| Compound | Space group | System | Theory | Remark | Result |
|---|---|---|---|---|---|
| amorphous SiO₂/HfO₂ with a mixed-oxide dipole layer (50% Nb, 50% Ho) | - | - | ML-r²SCAN | a learned potential made the glass; this method failed a lab check; the HfO2 is largely crystalline | Vt shift -0.143 V |
| KTaO3/PbHf0.5Sn0.5O3 on LaGaO3(001) | - | - | an ML model of a dielectric-dependent hybrid + spin-orbit coupling | this method failed a lab check | valence band discontinuity ΔEv (positive if higher in KTaO₃) -0.98 eV |
| CuTiSnS₄ | Imma, orthorhombic | - | ML-r²SCAN | - | free-carrier plasma frequency 2.16 eV |
| Mg₅ZnO₆ | C2/m, monoclinic | - | ML-r2SCAN+U | - | bulk modulus 172 GPa |
| R-3m NaInSe₂(10-14) grown on Pnnm indium monosulfide (010) | - | - | ML-r2SCAN+rVV10 with HSE06 band edges | - | valence band discontinuity ΔEv (positive if higher in NaInSe₂) -0.45 eV |
| PdIn₂ (110) | Fm-3m, cubic | - | ML-r²SCAN | - | work function φ 4.33 eV |
| Hg₇P₄I₆ | P2₁/c, monoclinic | - | ML-r2SCAN+rVV10 | - | mh* 1.48 m0 |
| MgCd3S4 | P-43m | (100) surface | an ML model of the study of adsorption in HSE06 (starting from r2SCAN's structures) | - | CO adsorption energy (HSE06) -0.08 eV |